Learned estimates of DFT results for materials that may not exist (not simulated directly).

We ran ML-r²SCAN on a (01-13)-oriented surface of Cu<sub>5</sub>InO<sub>4</sub> (P-3m1) and found that its vacuum work function is 4.9 eV.
We ran ML-r²SCAN with HSE06 band edges on the Si(001)/Ti<sub>4</sub>P<sub>3</sub> interface (remark: this method failed a lab check) and found that its n-type SBH is 0.3 eV.
When Ir(111) on NiGe(011) (MnP structure) is calculated with ML-r²SCAN+rVV10 (remark: this method failed a lab check), the interface separation energy is 3.1 J/m^2.
When KMgIrBr<sub>6</sub> (P-31c) is calculated with ML-r²SCAN+rVV10, the effective hole mass is 6 m₀.